Machine-learning estimates, not calculations

zinc-blende InP [F-43m], Mn_i interstitial beside iron at an indium site by ML-predicted HSE06 => complex binding energy, Fe_In(0) + Mn_i(+1) → Fe_In–Mn_i(+1) 0.93 eV